Estimates for ideal, clean interfaces

Formula; Functional; Remark; W_sep [J m-2]
η′-Cu₆Sn₅ (110)/orthorhombic Sr₂Sn (001); ML-predicted r2SCAN+rVV10; this method failed a lab check: work of separation; 1.28
C2/m Nb2Se(100) on Fm-3m Ac(110); ML-predicted r2SCAN+rVV10; -; 1.62
orthorhombic chromium monoboride (111)/fcc cobalt (100); ML-predicted r2SCAN+rVV10; -; 4.83
δ-Ni₂Si (001)/cuprite cuprous oxide (111); ML-predicted r2SCAN+rVV10; this method failed a lab check: work of separation; 2.31
platinum (111) coating on lithium tantalate (112̄0); ML-predicted r2SCAN+rVV10; this method failed a lab check: a work of adhesion's change between two substrates; 1.33
rhombohedral LaCuO₃ (112̄0)/cubic cadmium fluoride (110); ML-predicted r2SCAN+rVV10; this method failed a lab check: work of separation; 1.17
cubic titanium nitride (100)/tetragonal strontium disulfide (112); ML-predicted r2SCAN+rVV10; this method failed a lab check: work of separation; 0.99
P42/mnm MoO2(001) on P63/mmc Mg(10-11); ML-predicted r2SCAN+rVV10; -; 2.25
hcp osmium (101̄0)/α-V₃S (110); ML-predicted r2SCAN+rVV10; -; 5.15
P4/mmm FePt(001) on P63/mmc NiSb(10-11); ML-predicted r2SCAN+rVV10; -; 3.49
rhombohedral KYS₂ (101̄4)/cubic cesium auride (110); ML-predicted r2SCAN+rVV10; -; 0.47
half-Heusler NdPdBi (110)/tetragonal barium hydride iodide (001); ML-predicted r2SCAN+rVV10; -; 0.5